CdBeSe2 (P2)
functional: ML-DFT-r2SCAN
me*[001]: 0.216 m_e

CaHo2O5Zn (Pnma)
functional: ML-DFT-r2SCAN
me*[001]: 0.54 m_e

K2Zn3Se4 (P2/c)
functional: ML-r2SCAN+rVV10
me*[001]: 0.233 m_e

B2Br8CsRb (R-3m)
functional: ML-r2SCAN+rVV10
me*[001]: 1.30 m_e

La2SnO2S3 (Pnma)
functional: ML-DFT-r2SCAN
me*[001]: 0.75 m_e

Br6PaTl (P-31c)
functional: ML-r2SCAN+rVV10
me*[001]: 27.6 m_e

BrMo2O7Sm (P2/c)
functional: ML-DFT-r2SCAN
me*[001]: 1.09 m_e

CsTl2MoBr8 (P2/m)
functional: ML-r2SCAN+U+rVV10
me*[001]: 1.68 m_e

BaS5Zn4 (C2221)
functional: ML-r2SCAN+rVV10
me*[001]: 0.39 m_e

Bi5Cl3Ru2Se3Ta2 (P3m1)
functional: ML-r2SCAN+rVV10
me*[001]: 1.52 m_e

H12N6OSn10 (P21)
functional: ML-r2SCAN+rVV10
me*[001]: 1.19 m_e

BiNpO6Ti (P312)
functional: ML-DFT-r2SCAN
me*[001]: 11.5 m_e

H6Nd6O25Se8Zn3 (P2/m)
functional: ML-r2SCAN+U
me*[001]: 2.60 m_e

Al2CaSe4 (Cccm)
functional: ML-DFT-r2SCAN
me*[001]: 0.73 m_e

Ba3N6SrTc2 (P-3m1)
functional: ML-DFT-r2SCAN
me*[001]: 2.23 m_e

Cl6HSb (P-1)
functional: ML-r2SCAN+rVV10
me*[001]: 1.40 m_e

Co2MoO12Sr2Ta2 (Pbca)
functional: ML-DFT-r2SCAN
me*[001]: 6.6 m_e

BaCa2Se4Zn (Cmcm)
functional: ML-r2SCAN+rVV10
me*[001]: 0.93 m_e

AmO12SbSi2W2 (I41/a)
functional: ML-DFT-r2SCAN
me*[001]: 12.9 m_e

F6LiNaTc (P-31c)
functional: ML-DFT-r2SCAN
me*[001]: 40 m_e

As2K2MnS6 (P-3)
functional: ML-r2SCAN+rVV10
me*[001]: 7.5 m_e

O3-CoO2
functional: ML-r2SCAN+U+rVV10
me*[001]: 6.5 m_e

BaCF6Ga (C2/c)
functional: ML-r2SCAN+U
me*[001]: 1.57 m_e

As2Ca2Zn (P2/m)
functional: ML-r2SCAN+rVV10
me*[001]: 0.69 m_e